Properties predicted by machine learning (not first-principles results)

formula & space group & system & theory & remark & ionization potential (IP) [eV] \\
\hline
RbMnI$_3$ (rubidium manganese iodide) & Pnma & (100) slab & ML-r²SCAN+rVV10 & - & 5.96 \\
ZnSnSe$_2$ (zinc tin selenide) & Pbca & (411) slab & ML-r²SCAN & - & 5.33 \\
(01$\bar{1}$) As$_4$O$_7$S surface & P$\bar{1}$ & - & ML-r²SCAN+rVV10 & - & 6.45 \\
(201) Tl$_2$InP$_2$S$_7$ surface & C2/m & - & ML-r²SCAN+rVV10 & - & 5.85 \\
YAl5W2O15 & Aem2 & (211) surface & ML-r²SCAN & - & 7.12 \\
CsLuW2O8 & P2/c & (111) surface & ML-r²SCAN & - & 7.09 \\
Mg$_2$Fe$_2$Ta$_2$O$_9$ (magnesium iron tantalum oxide) & P$\bar{3}$c1 & (0001) slab & ML-r²SCAN+U & - & 4.10 \\
Na3Sr3Sn3Se2S & P21 & (10-1) surface & ML-r²SCAN & - & 3.10 \\
NiFeScO$_4$ (nickel iron scandium oxide) & P4$_1$22 & (210) slab & ML-r²SCAN & - & 4.85 \\
(100) LaSbTe$_3$ surface & P2$_1$/c & - & ML-r²SCAN & - & 4.90 \\
(0001) calcium metaantimonate surface & P$\bar{3}$1m & - & ML-r²SCAN & - & 5.72 \\
Na$_2$ZnIn$_2$S$_5$ (sodium zinc indium sulfide) & C222$_1$ & (011) slab & ML-r²SCAN+rVV10 & - & 5.81 \\
LaPrS$_3$ (lanthanum praseodymium sulfide) & P2$_1$/c & (001) slab & ML-r²SCAN & 4f levels left out & 5.40 \\
MgBe$_2$Te$_3$ (magnesium beryllium telluride) & Cc & (33$\bar{1}$) slab & ML-r²SCAN & - & 5.72 \\
(10$\bar{1}$2) BaCu$_2$GeS$_4$ surface & P3$_1$21 & - & ML-r²SCAN & - & 4.64 \\
(111) CeMg$_4$Zr$_3$Sc$_4$N$_{12}$ surface & P$\bar{4}$n2 & - & ML-r²SCAN & - & 3.77 \\
(100) indium arsenate surface & I4$_1$md & - & ML-r²SCAN & - & 7.64 \\
(101) Bi$_4$SnO$_4$Se$_3$ surface & P2/m & - & ML-r²SCAN & - & 4.56 \\
(10$\bar{1}$4) Cu$_2$SiO$_3$ surface & R3 & - & ML-r²SCAN & - & 5.27 \\
(120) cerium thioborate surface & Pna2$_1$ & - & ML-r²SCAN & - & 4.88 \\
(001) Ba$_3$Sn$_2$O$_5$Se$_2$ surface & I4/mmm & - & ML-r²SCAN+rVV10 & - & 5.69 \\
MgInSiN3 & P21 & (10-1) surface & ML-r²SCAN & - & 4.83 \\
Ba$_4$TiAs$_4$ (barium titanium arsenide) & P4$_2$/nmc & (201) slab & ML-r²SCAN & - & 2.93 \\
(110) barium thiosilicate surface & Ama2 & - & ML-r²SCAN+rVV10 & - & 5.96 \\
(0001) Mg$_2$BN$_2$F surface & P$\bar{6}$m2 & - & ML-r²SCAN+rVV10 & - & 5.24 \\
LaAl$_2$As$_3$ (lanthanum aluminum arsenide) & Cmc2$_1$ & (100) slab & ML-r²SCAN & - & 5.05 \\
CeV4O12 & Pbcn & (101) surface & ML-r²SCAN & - & 8.50 \\
(001) intermetallic Na$_5$GaSn$_2$ surface & P2$_1$/m & - & ML-r²SCAN & - & 2.74 \\
BaScAgS$_3$ (barium scandium silver sulfide) & Cmcm & (130) slab & ML-r²SCAN & - & 4.46 \\
(101) Cd$_4$SeS$_3$ surface & I$\bar{4}$2m & - & ML-r²SCAN & - & 6.16 \\
(311) double perovskite strontium aluminum niobate surface & - & - & ML-r²SCAN & - & 5.25 \\
(111) Sr$_3$Sb$_2$O$_6$ surface & Cmce & - & ML-r²SCAN & - & 4.22 \\